{"compound": "melt-quenched amorphous Ge26P13Se61 (at.%)", "method": "ML-r²SCAN+rVV10", "remark": "a learned potential made the glass", "ρ [g/cm3]": 4.00}
{"compound": "melt-quenched amorphous B2O3–GeO2–Na2O–SiO2 (32.8 mol% B2O3, 39.4 mol% GeO2, 13.1 mol% Na2O, 14.6 mol% SiO2)", "method": "ML-r²SCAN+rVV10", "remark": "a learned potential made the glass", "ρ [g/cm3]": 2.73}
{"compound": "melt-quenched amorphous La0.73Al0.12Sc0.08Hf0.07O0.9N0.42", "method": "ML-r²SCAN+rVV10", "remark": "a learned potential made the glass", "ρ [g/cm3]": 6.05}
{"compound": "melt-quenched amorphous Ta2O5–BaO (73.9 mol% Ta2O5, 26.1 mol% BaO)", "method": "ML-r²SCAN+rVV10", "remark": "a learned potential made the glass", "ρ [g/cm3]": 7.31}
{"compound": "a-Co48Cr24B28 (at.%)", "method": "ML-r²SCAN", "remark": "a learned potential made the glass", "ρ [g/cm3]": 7.50}
{"compound": "a-Co56W12B32 (at.%)", "method": "ML-r²SCAN", "remark": "a learned potential made the glass", "ρ [g/cm3]": 10.14}
{"compound": "non-crystalline Si–Al–Mg–La–O–N (24.5 at.% Si, 6.9 at.% Al, 4.2 at.% Mg, 2.7 at.% La, 50 at.% O and 11.7 at.% N)", "method": "ML-r²SCAN+rVV10", "remark": "a learned potential made the glass", "ρ [g/cm3]": 3.03}
{"compound": "melt-quenched amorphous Ge33Si11Te39Se17 (at.%)", "method": "ML-r²SCAN+rVV10", "remark": "a learned potential made the glass", "ρ [g/cm3]": 4.84}
{"compound": "melt-quenched amorphous Si28Sb18Te27Se27 (at.%)", "method": "ML-r²SCAN+rVV10", "remark": "a learned potential made the glass", "ρ [g/cm3]": 4.33}
{"compound": "melt-quenched amorphous Ge10As19Sb13Te58 (at.%)", "method": "ML-r²SCAN+rVV10", "remark": "a learned potential made the glass", "ρ [g/cm3]": 5.53}
{"compound": "a-Zr52Y25Ti23 (at.%)", "method": "ML-r²SCAN", "remark": "a learned potential made the glass", "ρ [g/cm3]": 5.53}
{"compound": "melt-quenched amorphous Si11As10Sb55Se24 (at.%)", "method": "ML-r²SCAN+rVV10", "remark": "a learned potential made the glass", "ρ [g/cm3]": 5.29}
{"compound": "melt-quenched amorphous SnO2–Ga2O3–TiO2 (68.2 mol% SnO2, 13.6 mol% Ga2O3, 18.2 mol% TiO2)", "method": "ML-r²SCAN+rVV10", "remark": "a learned potential made the glass", "ρ [g/cm3]": 5.96}
{"compound": "melt-quenched amorphous BaO–SnO2–SiO2 (42 mol% BaO, 35 mol% SnO2, 23 mol% SiO2)", "method": "ML-r²SCAN+rVV10", "remark": "a learned potential made the glass", "ρ [g/cm3]": 5.13}
{"compound": "amorphous Ba53Si39Sc8 oxynitride with 50% N", "method": "ML-r²SCAN+rVV10", "remark": "a learned potential made the glass", "ρ [g/cm3]": 4.64}
{"compound": "melt-quenched amorphous SiO2–SnO2–In2O3 (72.5 mol% SiO2, 23.8 mol% SnO2, 3.6 mol% In2O3)", "method": "ML-r²SCAN+rVV10", "remark": "a learned potential made the glass", "ρ [g/cm3]": 3.35}